Surrogate-model predictions

With ML-predicted HSE06, we obtain for a sodium interstitial beside selenium on the silicon site in diamond cubic Si a Fermi-level-dependent binding energy at mid-gap of 0.15 eV. Calculations on the 1NN complex of the O interstitial with La on the Hf sublattice in HfO2 (space group Pca21) with ML-estimated HSE06 yield a binding energy for all-neutral constituents of 0.83 eV. With ML-HSE06, we obtain for the Hf_In-C_i complex in c-In2O3 a binding energy (positive if they attract) (Hf_In(+1) + C_i(+2) → Hf_In–C_i(+3)) of -0.54 eV. With surrogate HSE06, we obtain for the O vacancy next to a Ni_i interstitial in wurtzite BeO a binding energy of the -4 complex of 2.47 eV. With ML-predicted HSE06, we obtain for I substituting for N next to interstitial Li in wurtzite GaN a pair binding energy for a Fermi level at the conduction band's bottom of 0.33 eV. With ML-predicted HSE06, we obtain for a S atom occupying a Si site beside a N atom occupying a Si site in 4H-SiC an association energy for N_Si(+1) + S_Si(+2) → N_Si–S_Si(+3) of -0.59 eV. With ML-predicted HSE06, we obtain for a single N atom replacing O as a nearest neighbour of an interstitial F atom in HfZrO4 (space group Pc) (an ordered alloy) a complex binding energy, N_O(+3) + F_i(-1) → N_O–F_i(+2) of 1.52 eV. Calculations on the nearest-neighbour configuration of Zr occupying one In site and the Ca-on-Ga substitution in In0.5Ga0.5As, with In and Ga in alternate (001) planes (the real alloy is mostly random) with estimated HSE06 yield an association energy for Ca_Ga(-1) + Zr_In(+1) → Ca_Ga–Zr_In(0) of 0.3 eV. With ML-estimated HSE06, we obtain for the S_As-Cu_i pair in zinc-blende GaAs a E_B (neutral) of 0.66 eV. Calculations on an extra, interstitial H atom paired with an extra, interstitial N atom in rutile GeO2 with ML-predicted HSE06 yield a pair binding energy (H_i(+1) + N_i(+1) → H_i–N_i(+2)) of 0.32 eV. With ML-predicted HSE06, we obtain for the C_O-Fe_Al complex in α-Al2O3 (space group R-3c) a binding energy evaluated at the conduction band's bottom of -0.87 eV. With ML-HSE06, we obtain for In on Ge's site next to interstitial N in diamond-cubic Ge (space group Fd-3m) a fixed-charge binding energy (q = -1) of 0.36 eV. Calculations on tin on the strontium site beside scandium at a strontium site in tetragonal SrTiO3 (space group I4/mcm) with ML-estimated HSE06 yield a binding energy of the +3 complex of 0.06 eV. With surrogate HSE06, we obtain for Cl on O's site next to Ga on Sn's site in rutile SnO2 (space group P42/mnm) a binding energy (positive if they attract) (Cl_O(+2) + Ga_Sn(+1) → Cl_O–Ga_Sn(+3)) of 0.92 eV. Calculations on Fe on C's site next to Si on C's site in diamond with ML-predicted HSE06 yield a pair binding energy at total charge +2 of -0.27 eV. With surrogate HSE06, we obtain for the 1NN complex of interstitial Na with an extra Cu atom between lattice sites in α-quartz SiO2 an energy gain upon Cu_i(+2) + Na_i(+1) → Cu_i–Na_i(+3) of -1.44 eV.